MgZn(CN2)2 (I-42d) | ML-r2SCAN+rVV10 and r2SCAN | infrared intensity IIR of the strongest IR-active phonon 5028 km/mol